# Output of a DFT surrogate for known or invented materials (not first-principles results)

RbLiY2O4 (space group P1); ML-r²SCAN shifted to the HSE06 gap; reciprocal dispersive power 43.7
AgGaSn2 (space group P4/mmm); ML-DFT (r2SCAN); elastic constant C11 73 GPa